| formula | functional | remark | estimated Tauc gap energy E$_{T}$ [eV] |
|---|---|---|---|
| a-Ba$_{48}$Se$_{5}$Si$_{47}$ | ML-r2SCAN with HSE06's shift | a learned potential made the glass; this method failed a lab check | 1.92 |
| a-B$_{0.35}$Si$_{0.3}$Al$_{0.18}$Ta$_{0.17}$O$_{1.82}$ | ML-r2SCAN with HSE06's shift | a learned potential made the glass; this method failed a lab check | 5.35 |